Surrogate-model predictions

| Crystal | Symmetry | System | Theory | Result |
|---|---|---|---|---|
| 4H-silicon carbide | - | pair made of a phosphorus dopant on a carbon site and an interstitial iron atom | ML-hybrid DFT (HSE06) | binding energy (positive if they attract) (P_C(+1) + Fe_i(+1) → P_C–Fe_i(+2)) -0.51 eV |
| alpha-quartz silica | P3221, no. 154 | pair made of a rhenium dopant on a silicon site and an interstitial fluorine atom | ML-hybrid DFT (HSE06) | binding energy (positive if they attract) (Re_Si(0) + F_i(-1) → Re_Si–F_i(-1)) 0.68 eV |
| ZrSiO4 (zirconium silicate) | I41/amd, no. 141 | pair made of a lutetium dopant on a silicon site and a tin dopant on a zirconium site | ML-predicted hybrid DFT (HSE06) | binding energy (positive if they attract) (Lu_Si(-1) + Sn_Zr(0) → Lu_Si–Sn_Zr(-1)) 0.32 eV |
| diamond cubic Si | Fd-3m | P on Si's site next to interstitial C | estimated hybrid DFT (HSE06) | binding energy (positive if they attract) (P_Si(+1) + C_i(-1) + e⁻ → P_Si–C_i(-1)) 1.11 eV |
| beta-silicon nitride | - | pair made of an antimony dopant on a silicon site and a silicon monovacancy | surrogate hybrid DFT (HSE06) | binding energy (positive if they attract) (Sb_Si(+1) + v_Si(-2) → Sb_Si–v_Si(-1)) 2.06 eV |
| HfSiO4 | I41/amd | Ni on Hf's site next to Ti on Hf's site | surrogate hybrid DFT (HSE06) | binding energy (positive if they attract) (Ni_Hf(+2) + Ti_Hf(0) → Ni_Hf–Ti_Hf(+2)) -0.09 eV |
| bixbyite yttrium oxide | - | pair made of a niobium dopant on an yttrium site and an oxygen interstitial | ML-estimated hybrid DFT (HSE06) | binding energy (positive if they attract) (between neutral defects) 5.04 eV |
| beta-gallium oxide | - | pair made of a tantalum dopant on a gallium site and a tantalum dopant on a gallium site | surrogate hybrid DFT (HSE06) | binding energy (positive if they attract) (Ta_Ga(+1) + Ta_Ga(+1) → Ta_Ga–Ta_Ga(+2)) 0.03 eV |
| ZnO (zinc oxide) | - | pair made of an arsenic dopant on a zinc site and a rhenium dopant on a zinc site | estimated hybrid DFT (HSE06) | binding energy (positive if they attract) (As_Zn(+2) + Re_Zn(+2) → As_Zn–Re_Zn(+4)) -1.33 eV |
| CuAu-I ordered InGaAs2 | P-4m2 | Sc on Ga's site next to interstitial Fe, an ordered alloy | estimated hybrid DFT (HSE06) | binding energy (positive if they attract) (Sc_Ga(0) + Fe_i(0) → Sc_Ga–Fe_i(0)) 0.16 eV |
| C | Fd-3m | Hf on C's site next to S on C's site | ML-predicted hybrid DFT (HSE06) | binding energy (positive if they attract) (Fermi level at the valence band's top) -0.3 eV |
| CdTe (cadmium telluride) | - | pair made of a bromine dopant on a tellurium site and an yttrium dopant on a cadmium site | ML-hybrid DFT (HSE06) | binding energy (positive if they attract) (between neutral defects) 0.11 eV |
| α-alumina | - | pair made of a tin dopant on an aluminum site and an interstitial sodium atom | ML-hybrid DFT (HSE06) | binding energy (positive if they attract) (Sn_Al(+1) + Na_i(+1) → Sn_Al–Na_i(+2)) -0.35 eV |
| HfZrO4 | Pc | P on Hf's site next to interstitial H, an ordered alloy | estimated hybrid DFT (HSE06) | binding energy (positive if they attract) (P_Hf(0) + H_i(-1) → P_Hf–H_i(-1)) 1.3 eV |
| bixbyite indium oxide | Ia-3, no. 206 | pair made of a rhenium dopant on an indium site and an interstitial chlorine atom | ML-predicted hybrid DFT (HSE06) | binding energy (positive if they attract) (Re_In(+1) + Cl_i(+1) + e⁻ → Re_In–Cl_i(+1)) 0.21 eV |
| zinc-blende GaSb | F-43m | As on Sb's site next to Si on Sb's site | ML-estimated hybrid DFT (HSE06) | binding energy (positive if they attract) (As_Sb(0) + Si_Sb(-1) → As_Sb–Si_Sb(-1)) -0.02 eV |
| 2H-MoS2 | P63/mmc | Cl on S's site next to O on S's site | ML-hybrid DFT (HSE06) | binding energy (positive if they attract) (Cl_S(0) + O_S(0) → Cl_S–O_S(0)) 0.17 eV |
| InGaZnO4 (IGZO) | P2/m, no. 10 | pair made of an iron dopant on an indium site and a silicon dopant on a gallium site, ordered alloy phase | ML-hybrid DFT (HSE06) | binding energy (positive if they attract) (Fe_In(0) + Si_Ga(+1) → Fe_In–Si_Ga(+1)) 0.01 eV |
| GaN (gallium nitride) | - | pair made of a scandium dopant on a gallium site and an interstitial manganese atom | estimated hybrid DFT (HSE06) | binding energy (positive if they attract) (Sc_Ga(0) + Mn_i(+1) → Sc_Ga–Mn_i(+1)) 0.33 eV |
| Si2N2O (disilicon dinitride oxide) | Cmc21, no. 36 | pair made of a fluorine dopant on a nitrogen site and a tellurium dopant on a nitrogen site | estimated hybrid DFT (HSE06) | binding energy (positive if they attract) (between neutral defects) 1.52 eV |
| sphalerite (zinc sulfide) | - | pair made of a barium dopant on a zinc site and an antimony dopant on a zinc site | ML-hybrid DFT (HSE06) | binding energy (positive if they attract) (Ba_Zn(0) + Sb_Zn(0) → Ba_Zn–Sb_Zn(0)) 0.12 eV |
| monoclinic hafnium oxide | P21/c, no. 14 | pair made of a molybdenum dopant on a hafnium site and a silicon dopant on a hafnium site | surrogate hybrid DFT (HSE06) | binding energy (positive if they attract) (Mo_Hf(+1) + Si_Hf(0) → Mo_Hf–Si_Hf(+1)) 0.36 eV |
| zinc blende Si0.5Ge0.5 | F-43m, no. 216 | pair made of a tin dopant on a silicon site and an interstitial hydrogen atom, ordered alloy phase | ML-predicted hybrid DFT (HSE06) | binding energy (positive if they attract) (Sn_Si(0) + H_i(-1) → Sn_Si–H_i(-1)) 0.12 eV |
| monoclinic zirconia | P21/c, no. 14 | pair made of a tungsten dopant on a zirconium site and an interstitial fluorine atom | ML-predicted hybrid DFT (HSE06) | binding energy (positive if they attract) (W_Zr(+2) + F_i(0) → W_Zr–F_i(+2)) -0.01 eV |
| hexagonal lanthanum oxide | P-3m1, no. 164 | pair made of a chlorine dopant on an oxygen site and an interstitial lithium atom | surrogate hybrid DFT (HSE06) | binding energy (positive if they attract) (Cl_O(-1) + Li_i(-1) → Cl_O–Li_i(-2)) 0.22 eV |
| tungstenite (tungsten disulfide) | P63/mmc, no. 194 | pair made of a phosphorus dopant on a sulfur site and a phosphorus dopant on a sulfur site | ML-hybrid DFT (HSE06) | binding energy (positive if they attract) (P_S(0) + P_S(0) → P_S–P_S(0)) 0.57 eV |
| MgO | Fm-3m | Sn on Mg's site next to interstitial H | estimated hybrid DFT (HSE06) | binding energy (positive if they attract) (Fermi level at the valence band's top) -0.87 eV |
| α-quartz GeO2 | P3121 | Se on O's site next to Si on Ge's site | ML-estimated hybrid DFT (HSE06) | binding energy (positive if they attract) (Fermi level at mid-gap) -0.29 eV |
| rhombohedral LaAlO3 | R-3c | F on O's site next to Ge on La's site | ML-estimated hybrid DFT (HSE06) | binding energy (positive if they attract) (between neutral defects) 2.58 eV |
| cubic boron arsenide | F-43m, no. 216 | pair made of a gallium dopant on a boron site and a silicon dopant on a boron site | ML-hybrid DFT (HSE06) | binding energy (positive if they attract) (between neutral defects) -0.04 eV |
| GaAs (gallium arsenide) | - | pair made of a lanthanum dopant on a gallium site and an oxygen dopant on an arsenic site | surrogate hybrid DFT (HSE06) | binding energy (positive if they attract) (La_Ga(0) + O_As(+1) → La_Ga–O_As(+1)) 1.07 eV |
| wurtzite beryllium oxide | P63mc, no. 186 | pair made of a selenium dopant on an oxygen site and a titanium dopant on a beryllium site | ML-hybrid DFT (HSE06) | binding energy (positive if they attract) (Se_O(0) + Ti_Be(-2) → Se_O–Ti_Be(-2)) 1.55 eV |